# Surrogate-model predictions for known or invented materials

[ML-r²SCAN] Pt (space group Fm-3m), single tungsten impurity atom: heat of solution from its element = -1.91 eV
[ML-r2SCAN with HSE06 band edges] wadeite (K2ZrSi3O9), Nb dopant on a Zr site (Nb(Zr)) (remark: further charges may be stable): transition level above valence band (0/-1) = 5.61 eV
[ML-r2SCAN+rVV10] amorphous Ta75Cu25 at 2.310 g/cm³ (remark: a learned potential made the glass): Young's modulus = 148 GPa
[ML-HSE06+SOC] HgMgSe (50% Hg)–Cd0.1875Mg0.8125Se0.9375Te0.0625 heterointerface on a (001) InP substrate (remark: this method failed a lab check): hole barrier from the first layer into the second = 0.37 eV